Estimates for ideal, clean interfaces

{"formula": "P4/mmm TaRu(101) on P-4m2 CdZnTe2(001) [zincblende (100)]", "xc": "estimated r2SCAN+rVV10", "remark": "this method failed a lab check: work of separation", "work of separation (WoS) [J/m^2]": 1.6}
{"formula": "P42/mnm Ti2N(111) on C2/m ZnV2O6(001)", "xc": "estimated r2SCAN+rVV10", "remark": "this method failed a lab check: work of separation", "work of separation (WoS) [J/m^2]": 3.3}